Output of a DFT surrogate.

| compound | space group | case | method | remark | E(-/0) - E<sub>VBM</sub> [eV] |
|---|---|---|---|---|---|
| BaAg2MgV2O8 | P-3 | F on O's site | ML-r2SCAN with HSE06 band edges | further charges may be stable | 3.85 |
| monoclinic YTa<sub>3</sub>O<sub>9</sub> | C2/m | Cr on the Y site | ML-DD-RSH-CAM | further charges may be stable | 3.57 |